* glassy Ta$_{0.75}$Mg$_{0.25}$O$_{x}$: ML-r2SCAN with HSE06's shift (remark: a learned potential made the glass; this method failed a lab check) predicted Tauc gap 4.8 eV
* glassy ScSrO$_{x}$ (Sc:Sr = 97:3): ML-r2SCAN with HSE06's shift (remark: a learned potential made the glass; this method failed a lab check) predicted Tauc gap 5.4 eV
* amorphous Ta49Nb32Ba19 oxide: ML-r2SCAN with HSE06's shift (remark: a learned potential made the glass; this method failed a lab check) predicted Tauc gap 4.5 eV
* glassy Ta-Al-P-B-O-N (cation ratio Ta:Al:P:B = 46:30:18:6, N/(N+O) = 0.2): ML-r2SCAN with HSE06's shift (remark: a learned potential made the glass; this method failed a lab check) predicted Tauc gap 4.0 eV